Estimated by a model fitted to DFT

[surrogate HSE] o-HfO2 in No. 29, N-Ta pair (N(i)–Ta(Hf)) (remark: shallow levels aren't counted): transition level below conduction band (-2/-3) = 0.65 eV
[ML-HSE] beta-Ga2O3 in No. 12, Mg-Lu pair (Mg(Ga)–Lu(Ga)) (remark: shallow levels aren't counted): transition level below conduction band (+1/0) = 3.67 eV
[ML-predicted HSE] SiC in No. 186, migration of the Ti(Si)–V(Si) pair, 4H, neutral: migration barrier = 5.83 eV
[ML-predicted HSE] hexagonal BN, Y-Li pair (Y(B)–Li(B)): binding energy (positive if they attract) (Li_B(-2) + Y_B(0) → Li_B–Y_B(-2)) = 0.83 eV